Estimates for ideal, clean interfaces

cubic PdCu$_{3}$(110) on a cubic RbCaF$_{3}$(110) substrate
functional: estimated r2SCAN+rVV10
remark: this method failed a lab check: work of separation
work of separation: 0.7 J/m²

V(110)/TiSi(210) (FeB type)
functional: estimated r2SCAN+rVV10
remark: this method has passed no lab check, and failed one on pairs that react
work of separation: 4.1 J/m²

P-3m1 Ta2C(0001) on I4/mmm Pt2Si(101)
functional: estimated r2SCAN+rVV10
work of separation: 4.2 J/m²

Sc(0001)/TiSi$_{2}$(001) (C54 structure)
functional: estimated r2SCAN+rVV10
remark: this method has passed no lab check, and failed one on pairs that react
work of separation: 3.4 J/m²

P213 RuSi(110) on I-42m Cu2ZnSiTe4(110)
functional: estimated r2SCAN+rVV10
work of separation: 1.6 J/m²

cubic LuPd(100) on an anti-ThCr2Si2-type La$_{2}$BiO$_{2}$(101) substrate
functional: estimated r2SCAN+rVV10
work of separation: 2.2 J/m²

cubic LaPt$_{2}$(110) on a M'-GdTaO$_{4}$(001) substrate
functional: estimated r2SCAN+rVV10
remark: this method failed a lab check: work of separation
work of separation: 1.4 J/m²

hexagonal Ti$_{5}$Si$_{3}$(0001) on a rhombohedral KErTe$_{2}$(0001) substrate
functional: estimated r2SCAN+rVV10
remark: this method failed a lab check: work of separation
work of separation: 0.9 J/m²

Fm-3m Au(100) on Pm-3m RbCaF3(110)
functional: estimated r2SCAN+rVV10
remark: this method failed a lab check: work of separation
work of separation: 0.5 J/m²

cubic CaTe(100) on an orthorhombic In$_{4}$Te$_{3}$(010) substrate
functional: estimated r2SCAN+rVV10
work of separation: 0.3 J/m²

La(001)/Sr-ended SrZrO$_{3}$(101) (orthorhombic perovskite type)
functional: estimated r2SCAN+rVV10
remark: this method failed a lab check: a work of adhesion's change between two substrates
work of separation: 1 J/m²

monoclinic HfO$_{2}$(111) on a rock-salt LuN(100) substrate
functional: estimated r2SCAN+rVV10
work of separation: 1.1 J/m²

c-BN(110) on a rhombohedral MgTiO$_{3}$(10$\bar{1}$4) substrate
functional: estimated r2SCAN+rVV10
work of separation: 1.9 J/m²

CsCl-type NdCd(110) on a hexagonal AuSn(0001) substrate
functional: estimated r2SCAN+rVV10
work of separation: 2.5 J/m²

P63/mmc BaAgSb(0001) on P42/mnm SnO2(101)
functional: estimated r2SCAN+rVV10
work of separation: 1.1 J/m²

Fe(110) on MoN(10−10) (δ-MoN structure)
functional: estimated r2SCAN+rVV10
remark: this method has passed no lab check, and failed one on pairs that react
work of separation: 3.5 J/m²

hexagonal V$_{2}$AlC(0001) on a trigonal Ti$_{2}$O(10$\bar{1}$0) substrate
functional: estimated r2SCAN+rVV10
work of separation: 5.4 J/m²

fcc Rh(100) on a β′-NbRu(110) substrate
functional: estimated r2SCAN+rVV10
work of separation: 6.2 J/m²

MoSi2-type TaNi$_{2}$(112) on a rhombohedral Ti$_{5}$Al$_{2}$C$_{3}$(0001) substrate
functional: estimated r2SCAN+rVV10
work of separation: 4.7 J/m²

rhombohedral Y$_{2}$C(0001) on a monoclinic TaAs$_{2}$(10$\bar{1}$) substrate
functional: estimated r2SCAN+rVV10
work of separation: 2.7 J/m²

CsCl-type NdZn(111) on a cubic HfO$_{2}$(110) substrate
functional: estimated r2SCAN+rVV10
remark: this method failed a lab check: work of separation
work of separation: 1.6 J/m²

tetragonal ZrH$_{2}$(112) on an orthorhombic Ca$_{2}$Sn(100) substrate
functional: estimated r2SCAN+rVV10
remark: this method failed a lab check: work of separation
work of separation: 1.7 J/m²

tetragonal TaMoN(001) on a cubic NaBr(100) substrate
functional: estimated r2SCAN+rVV10
remark: this method failed a lab check: work of separation
work of separation: 0.6 J/m²

tetragonal K$_{2}$PdCl$_{4}$(100) on a tetragonal Ba$_{2}$ZnN$_{2}$(101) substrate
functional: estimated r2SCAN+rVV10
work of separation: 0.7 J/m²

perovskite Ti$_{3}$AlC(110) on a M-LiTa$_{3}$O$_{8}$(110) substrate
functional: estimated r2SCAN+rVV10
remark: this method failed a lab check: work of separation
work of separation: 3.1 J/m²

orthorhombic IrGe(011) on a cubic CoAl(100) substrate
functional: estimated r2SCAN+rVV10
work of separation: 4.2 J/m²

tetragonal Ba$_{2}$PbO$_{4}$(001) on a hexagonal BeO(10$\bar{1}$0) substrate
functional: estimated r2SCAN+rVV10
work of separation: 1.4 J/m²

rhombohedral Bi$_{2}$Se$_{3}$(0001) on a L-Mg$_{2}$NF(101) substrate
functional: estimated r2SCAN+rVV10
work of separation: 0.4 J/m²

Fm-3m LaMg3(110) on P21 HfZrO4(001) [ferroelectric hafnia (100)]
functional: estimated r2SCAN+rVV10
remark: this method failed a lab check: work of separation
work of separation: 1.5 J/m²

cubic SrO(100) on a tetragonal SrWO$_{4}$(112) substrate
functional: estimated r2SCAN+rVV10
work of separation: 0.7 J/m²

orthorhombic Nb$_{2}$B$_{3}$(010) on a cubic GaAs(110) substrate
functional: estimated r2SCAN+rVV10
remark: this method failed a lab check: work of separation
work of separation: 2.6 J/m²

cubic TmAu(111) on a hexagonal NiSb(0001) substrate
functional: estimated r2SCAN+rVV10
work of separation: 2.9 J/m²